At the ML-DD-RSH-CAM level, As vacancy in InB2As3 [Cc] (remark: further charges may be stable) shows a (0/+) thermodynamic transition level above the valence band edge of 0.4 eV.
At the ML-r2SCAN and r2SCAN+rVV10 level, YGaSe3 [Ama2] shows a total (electronic + ionic) dielectric constant of 10.
At the ML-hybrid DFT (HSE06) level, Ba4MnTcO8 [Cmmm] shows a predicted VBM–CBM gap of 1.5 eV.
At the ML-r2SCAN+rVV10 level, Ag(001) on SrMoO4(112) (scheelite structure) (remark: this method failed a lab check) shows a work of separation W_sep of 0.6 J/m^2.
According to ML-DD-RSH-CAM, V_Se in BaCuMgInSe₄ [I-4] (remark: further charges may be stable) has a (-/0) thermodynamic transition level above the valence band edge of 2.5 eV.
According to ML-r2SCAN+rVV10, the (110) surface of MgIn₂Te₄ [P-42m] (from the bulk band edges) has an ionization potential of 5.8 eV.
According to ML-DFT (r2SCAN), V_O⁰ in Sn₃(PO₄)₂ [R-3m] (oxygen-rich environment) has a formation energy of 4.3 eV.
At the ML-DFT (r2SCAN) level, SrBi(BF₄)F₆ [P2₁/c] shows an electronic contribution to the dielectric constant of 2.2.